{"compound": "NbO(AsO4)", "space_group": "Cc", "method": "ML-r²SCAN shifted to the HSE06 gap", "Abbe number": 28.9}